Machine-learning estimates, not calculations

Task: estimate the ML-predicted r2SCAN+rVV10 result for Sr₃BiN(110) (Pm3̄m) with a TiO₂(101) (I4₁/amd) overlayer.
Answer: work of separation 1.1 J/m²

Q: What does ML-predicted r2SCAN+rVV10 give for Pnma Ir2Si(100) on Fd-3m Si(110) (remark: this method failed a lab check: work of separation)?
A: The work of separation is 4.6 J/m².